Compound  Symmetry  Method  Remark  Result
a-SiO2/a-HfO2 (oxide layer: 75% Be + 25% Hg)  -  ML-r²SCAN  a learned potential made the glass; this method failed a lab check; the HfO2 is largely crystalline  V_t shift -0.323 V
monoclinic Rb2Na2ThO4 (rubidium sodium thorium oxide)  No. 12  ML-r²SCAN  -  E_f -2.26 eV per atom